At the ML-r²SCAN level, Sc2In8Sn4Pd [P21/m] shows a ρ·λ of 18.6 ×10⁻¹⁶ Ω m².
According to ML-r²SCAN, Mg2ZnBAs3 [P63/mmc] (at 300 K) has a κ-weighted median phonon speed of 2.51 km s⁻¹.